Predictions of a model fitted to DFT (not calculations):

Compound; Functional; Remark; Separation work [J/m²]
Nb3Sn(110) (Pm-3n) on top of Ni3C(10-14) (R-3c); ML-r2SCAN+rVV10; this method failed a lab check; 5.3